Within ML-DFT (r2SCAN), Zr₇Ta₂C₄N₅ (R3̄m) is found to have a bulk modulus B0 of 273 GPa. Within ML-DFT (r2SCAN), Li₅SrF₇ (Cmcm) is found to have a bulk modulus B0 of 64 GPa.